Machine-learning estimates for real and hypothetical materials (not calculations).

Y2Nb3Co18Cu4Os in P4/mmm was studied in ML-r2SCAN, where its formation energy equals 0.0 eV per atom. a film of SrTl (100) [Pm3̄m] on PdP₂O₆ (210) [Pmna] was studied in ML-r2SCAN+rVV10 with HSE06 band edges (remark: this method failed a lab check), where its electron barrier equals 2.0 eV. glassy Si₄₁Se₅₉ was studied in ML-r2SCAN+D3 (remark: a learned potential made the glass), where its formation energy equals -0.3 eV/atom. KNaTe in P4/nmm was studied in ML-r2SCAN and r2SCAN+rVV10, where its static dielectric constant equals 7. Within an ML model of a learned potential, amorphous Si71Ta29 oxynitride with 26% N is found to have a density of 4.0 g/cm³. Within ML-r2SCAN, Y₂Sc₃Pt₂ in C2/m is found to have a predicted band gap of 0.0 eV. YZr3OBr3 in Pm-3m was studied in ML-r2SCAN, where its bulk modulus equals 57 GPa. Ca5Fe5Bi6Mo4O30 in P1 was studied in ML-r2SCAN+U, where its predicted band gap equals 0.9 eV. Cu₅CdV₂O₁₂ in Pn3̄ was studied in ML-r2SCAN, where its formation energy equals -1.4 eV per atom. PtZn2Mg in Cm was studied in ML-r2SCAN+rVV10, where its predicted band gap equals 0.0 eV. glassy Ge₆₁Te₂₉Se₁₀ was studied in ML-r2SCAN+rVV10 (remark: a learned potential made the glass), where its density equals 5.3 g/cm³. Ta₃Ni₄Si₂ in Cmcm was studied in ML-r2SCAN, where its bulk modulus equals 245 GPa. Within ML-HSE06, UO2I in Cmcm is found to have a predicted band gap of 1.9 eV. Within ML-HSE06, Al on Sn's site in Mg2SnGeN4 in Pmn21 (remark: further charges may be stable) is found to have a transition level above valence band (0/-1) of 0.7 eV. Within ML-r2SCAN with HSE06 band edges, Ca on Na's site in Na2SiN2 in Ibam (remark: further charges may be stable) is found to have a transition level above valence band (+1/0) of 3.5 eV. Ga6Ni21Ag3W2 in Pmm2 was studied in ML-r2SCAN, where its predicted band gap equals 0.0 eV.